Learned estimates of DFT results for materials that may not exist

We ran ML-r2SCAN on BaScAgRu3O3 (P1) and found that its log-log slope of magnetic moment versus volume is 3.35.

We ran ML-r2SCAN+rVV10 on P42/mnm SnO2(110) on R-3m BaNiF6(11-20) and found that its interfacial dipole shift is 0.42 eV.